# Estimates from a network trained on simulations for known or invented materials (not calculations)

IrOs on amorphous ZrO2 by ML-r2SCAN meta-GGA (remark: a learned potential made the glass; this method failed a lab check) -> gate electrode EWF 4.63 eV
largely disordered Pt3La gate on a-HfO2 by ML-r2SCAN meta-GGA (remark: a learned potential made the glass; this method failed a lab check) -> gate electrode EWF 4.22 eV
LaTc gate on a-ZrO2 by ML-r2SCAN meta-GGA (remark: a learned potential made the glass; this method failed a lab check) -> gate electrode EWF 3.55 eV
crystalline TcW gate on a-Al2O3 by ML-r2SCAN meta-GGA (remark: a learned potential made the glass; this method failed a lab check) -> gate electrode EWF 4.43 eV
Pd3Cu on amorphous HfO2 with 2 O/nm² between them by ML-r2SCAN meta-GGA (remark: a learned potential made the glass; this method failed a lab check) -> gate electrode EWF 5.35 eV
crystalline VRhC2 gate on a-HfO2, interfacial oxygen 4.5 nm⁻² by ML-r2SCAN meta-GGA (remark: a learned potential made the glass; this method failed a lab check) -> gate electrode EWF 4.33 eV
HfY gate on a-Al2O3 by ML-r2SCAN meta-GGA (remark: a learned potential made the glass; this method failed a lab check) -> gate electrode EWF 3.42 eV
Ca3Ba gate on a-SiO2 by ML-r2SCAN meta-GGA (remark: a learned potential made the glass; this method failed a lab check) -> gate electrode EWF 2.90 eV
crystalline WZrC2 gate on a-HfO2 by ML-r2SCAN meta-GGA (remark: a learned potential made the glass; this method failed a lab check) -> gate electrode EWF 4.00 eV
Ti3Pd gate on a-Al2O3 by ML-r2SCAN meta-GGA (remark: a learned potential made the glass; this method failed a lab check) -> gate electrode EWF 3.81 eV
largely disordered IrMg gate on a-HfSiO4 by ML-r2SCAN meta-GGA (remark: a learned potential made the glass; this method failed a lab check) -> gate electrode EWF 4.13 eV
largely disordered La3Ru gate on a-Al2O3, interfacial oxygen 7 nm⁻² by ML-r2SCAN meta-GGA (remark: a learned potential made the glass; this method failed a lab check) -> gate electrode EWF 3.01 eV
Co3Ru on amorphous ZrO2 by ML-r2SCAN meta-GGA (remark: a learned potential made the glass; this method failed a lab check) -> gate electrode EWF 4.43 eV
crystalline CuNb gate on a-HfO2, interfacial oxygen 7 nm⁻² by ML-r2SCAN meta-GGA (remark: a learned potential made the glass; this method failed a lab check) -> gate electrode EWF 4.43 eV
crystalline Ta3ScN4 gate on a-Al2O3, interfacial oxygen 2 nm⁻² by ML-r2SCAN meta-GGA (remark: a learned potential made the glass; this method failed a lab check) -> gate electrode EWF 4.66 eV
Ga3Al gate on a-SiO2 by ML-r2SCAN meta-GGA (remark: a learned potential made the glass; this method failed a lab check) -> gate electrode EWF 4.11 eV
Fe3Ir on amorphous Al2O3 with 7 O/nm² between them by ML-r2SCAN meta-GGA (remark: a learned potential made the glass; this method failed a lab check) -> gate electrode EWF 5.63 eV
crystalline Mo3AlC4 gate on a-Al2O3, interfacial oxygen 4.5 nm⁻² by ML-r2SCAN meta-GGA (remark: a learned potential made the glass; this method failed a lab check) -> gate electrode EWF 4.30 eV
Ta3Ru gate on a-HfSiO4 by ML-r2SCAN meta-GGA (remark: a learned potential made the glass; this method failed a lab check) -> gate electrode EWF 4.15 eV
AlAu gate on a-HfSiO4 by ML-r2SCAN meta-GGA (remark: a learned potential made the glass; this method failed a lab check) -> gate electrode EWF 4.14 eV
crystalline V3Ta on amorphous HfSiO4 with 7 O/nm² between them by ML-r2SCAN meta-GGA (remark: a learned potential made the glass; this method failed a lab check) -> gate electrode EWF 4.43 eV
WPt gate on a-ZrO2 by ML-r2SCAN meta-GGA (remark: a learned potential made the glass; this method failed a lab check) -> gate electrode EWF 4.43 eV
AuCr gate on a-Al2O3, interfacial oxygen 7 nm⁻² by ML-r2SCAN meta-GGA (remark: a learned potential made the glass; this method failed a lab check) -> gate electrode EWF 5.65 eV
Ta3Ti gate on a-HfSiO4 by ML-r2SCAN meta-GGA (remark: a learned potential made the glass; this method failed a lab check) -> gate electrode EWF 4.06 eV
crystalline BaC on amorphous HfSiO4 by ML-r2SCAN meta-GGA (remark: a learned potential made the glass; this method failed a lab check) -> gate electrode EWF 3.64 eV
largely disordered Sc3Ni gate on a-ZrO2, interfacial oxygen 4.5 nm⁻² by ML-r2SCAN meta-GGA (remark: a learned potential made the glass; this method failed a lab check) -> gate electrode EWF 3.48 eV
SbTi gate on a-SiO2 by ML-r2SCAN meta-GGA (remark: a learned potential made the glass; this method failed a lab check) -> gate electrode EWF 4.35 eV
crystalline VWN2 on amorphous HfO2 with 4.5 O/nm² between them by ML-r2SCAN meta-GGA (remark: a learned potential made the glass; this method failed a lab check) -> gate electrode EWF 5.04 eV
crystalline RuTa gate on a-SiO2 by ML-r2SCAN meta-GGA (remark: a learned potential made the glass; this method failed a lab check) -> gate electrode EWF 4.20 eV
crystalline Ru3Sn on amorphous HfO2 by ML-r2SCAN meta-GGA (remark: a learned potential made the glass; this method failed a lab check) -> gate electrode EWF 4.54 eV
WMo on amorphous Al2O3 with 7 O/nm² between them by ML-r2SCAN meta-GGA (remark: a learned potential made the glass; this method failed a lab check) -> gate electrode EWF 4.84 eV
Ta3Mo on amorphous SiO2 by ML-r2SCAN meta-GGA (remark: a learned potential made the glass; this method failed a lab check) -> gate electrode EWF 4.04 eV